{"compound": "Al0.6875Ga0.3125As/In0.375Al0.625As0.875Sb0.125 on GaAs(001)", "method": "ML-HSE06+SOC", "remark": "this method failed a lab check", "band offset CBM(In0.375Al0.625As0.875Sb0.125) − CBM(Al0.6875Ga0.3125As) [eV]": -0.12}
{"compound": "GaAs0.875Sb0.125/ZnS0.125Se0.875 on GaAs(001)", "method": "ML-HSE06+SOC", "remark": "this method failed a lab check", "band offset CBM(ZnS0.125Se0.875) − CBM(GaAs0.875Sb0.125) [eV]": 0.15}
{"compound": "Ga0.3125Al0.6875Sb/Ga0.75Al0.25Sb on GaSb(001)", "method": "ML-HSE06+SOC", "remark": "this method failed a lab check", "band offset CBM(Al0.25Ga0.75Sb) − CBM(Al0.6875Ga0.3125Sb) [eV]": -0.25}
{"compound": "Ga0.0625Al0.9375As/Al0.75In0.25As on Al0.625Ga0.375P(001)", "method": "ML-HSE06+SOC", "remark": "this method failed a lab check", "band offset CBM(In0.25Al0.75As) − CBM(Al0.9375Ga0.0625As) [eV]": -0.05}